Surrogate-model predictions (not simulated directly):

Calculations on Nd2Ti2O7 (space group Fd-3m) with ML-r²SCAN, quasi-harmonic to first order yield a direction-averaged linear expansion coefficient αL(300 K) computed with the r2SCAN functional of 13 ×10⁻⁶ K⁻¹.
With ML-r²SCAN+rVV10, quasi-harmonic to first order, we obtain for Bi1 Cs1 Zn1 (space group Cmcm) a direction-averaged linear expansion coefficient αL(300 K) computed with the r2SCAN functional of 28 ×10⁻⁶ K⁻¹.
Calculations on Ba3 Nb32 O56 Zn1 (space group Pm) with ML-r2SCAN yield an average linear thermal expansion coefficient at room temperature of 6 ×10⁻⁶ K⁻¹.
With ML-r2SCAN, we obtain for Ca1 Ge2 Ta1 (space group Cmcm) an average linear thermal expansion coefficient at room temperature of 12 ×10⁻⁶ K⁻¹.
Calculations on Bi2 La1 Li3 (space group P-3m1) with ML-r²SCAN+rVV10, quasi-harmonic to first order yield a direction-averaged linear expansion coefficient αL(300 K) computed with the r2SCAN functional of 20 ×10⁻⁶ K⁻¹.
Calculations on Hg1 Ir4 Y1 (space group F-43m) with ML-r²SCAN, quasi-harmonic to first order yield a direction-averaged linear expansion coefficient αL(300 K) computed with the r2SCAN functional of 9 ×10⁻⁶ K⁻¹.
Calculations on Al2 Cu2 Ga1 O8 Rh1 (space group P21/c) with ML-r²SCAN, quasi-harmonic to first order yield a direction-averaged linear expansion coefficient αL(300 K) computed with the r2SCAN functional of 6 ×10⁻⁶ K⁻¹.
Calculations on B1 Ir1 (space group Cmcm) with ML-r2SCAN yield an average linear thermal expansion coefficient at room temperature of 6 ×10⁻⁶ K⁻¹.
With ML-r²SCAN, quasi-harmonic to first order, we obtain for O4 Sb1 Sc1 (space group Cmmm) a direction-averaged linear expansion coefficient αL(300 K) computed with the r2SCAN functional of 4 ×10⁻⁶ K⁻¹.
With ML-r²SCAN, quasi-harmonic to first order, we obtain for Al1 Ga2 N3 V6 (space group R-3m) a direction-averaged linear expansion coefficient αL(300 K) computed with the r2SCAN functional of 8 ×10⁻⁶ K⁻¹.
Calculations on Ca2 Ge2 Zn1 (space group C2/m) with ML-r²SCAN, quasi-harmonic to first order yield a direction-averaged linear expansion coefficient αL(300 K) computed with the r2SCAN functional of 16 ×10⁻⁶ K⁻¹.
With ML-r²SCAN, quasi-harmonic to first order, we obtain for ordered Li5Si0.5Ge0.5P3 (space group P63mc) a direction-averaged linear expansion coefficient αL(300 K) computed with the r2SCAN functional of 23 ×10⁻⁶ K⁻¹.